Estimated by a model fitted to DFT

formula & symmetry & system & functional & binding energy (positive if they attract) (between neutral defects) [eV] \\
\hline
wurtzite GaN & P6$_{3}$mc & Ba-In pair (BaGa–InGa) & ML-estimated HSE06 hybrid DFT & 0.03 \\
3C-SiC & F-43m & As on Si's site next to interstitial Cl & surrogate HSE06 hybrid DFT & 0.93 \\